Predictions of a model fitted to DFT for real and hypothetical materials.

When Ba2CeTcO6 in P63/m is calculated with ML-hybrid DFT (HSE06), the electronic dielectric constant is 5.09.